Machine-learning estimates, not calculations

{"compound": "TiC (100) (Fm-3m)/Pd3S (111) (Cmcm)", "method": "estimated r²SCAN+rVV10", "work of separation [J/m²]": 2.4}
{"compound": "Cu15Si4 (110) (I-43d)/KH (110) (Fm-3m)", "method": "estimated r²SCAN+rVV10", "remark": "this method failed a lab check: work of separation", "work of separation [J/m²]": 1.05}
{"compound": "ZnIn2Se4 (001) (I-4)/BaMoO4 (001) (I4_1/a)", "method": "estimated r²SCAN+rVV10", "work of separation [J/m²]": 0.63}
{"compound": "Fm-3m NbN(100) on R-3c Al2O3(01-12)", "method": "estimated r²SCAN+rVV10", "remark": "this method failed a lab check: work of separation", "work of separation [J/m²]": 1.17}
{"compound": "RuO2 (110) (P4_2/mnm)/OsSb2 (110) (Pnnm)", "method": "estimated r²SCAN+rVV10", "remark": "this method failed a lab check: work of separation", "work of separation [J/m²]": 1.21}
{"compound": "LaMg (100) (Pm-3m)/CaMg2Bi2 (0001) (P-3m1)", "method": "estimated r²SCAN+rVV10", "remark": "this method failed a lab check: work of separation", "work of separation [J/m²]": 1.32}
{"compound": "Ho (10-10) (P6_3/mmc)/FeP2 (101) (Pnnm)", "method": "estimated r²SCAN+rVV10", "remark": "this method failed a lab check: work of separation", "work of separation [J/m²]": 3.65}
{"compound": "Ag (111) (Fm-3m)/IrO2 (100) (P4_2/mnm)", "method": "estimated r²SCAN+rVV10", "work of separation [J/m²]": 1.53}
{"compound": "BaWO4 (101)–Mg (0001) interface", "method": "estimated r²SCAN+rVV10", "remark": "this method failed a lab check: a work of adhesion's change between two substrates", "work of separation [J/m²]": 0.4}
{"compound": "NaBr (110) (Fm-3m)/RbHoS2 (10-14) (R-3m)", "method": "estimated r²SCAN+rVV10", "work of separation [J/m²]": 0.42}
{"compound": "V3Sn (100) (Pm-3n)/TbTe (100) (Fm-3m)", "method": "estimated r²SCAN+rVV10", "work of separation [J/m²]": 1.64}
{"compound": "Nb3S4 (10-10) (P6_3/m)/CrSBr (001) (Pmmn)", "method": "estimated r²SCAN+rVV10", "remark": "this method failed a lab check: work of separation", "work of separation [J/m²]": 0.67}
{"compound": "PtS (001) (P4_2/mmc)/CdS (11-20) (P6_3mc)", "method": "estimated r²SCAN+rVV10", "work of separation [J/m²]": 0.9}
{"compound": "HfH2 (101) (I4/mmm)/ScAl3 (100) (Pm-3m)", "method": "estimated r²SCAN+rVV10", "work of separation [J/m²]": 2.51}
{"compound": "Pmc21 InGaN2(010) [wurtzite (10-10)] on I4/mmm Ba4Sb2O(001)", "method": "estimated r²SCAN+rVV10", "work of separation [J/m²]": 1.68}
{"compound": "SrMoO4 (001) (I4_1/a)/MoS2 (0001) (P6_3/mmc)", "method": "estimated r²SCAN+rVV10", "work of separation [J/m²]": 0.32}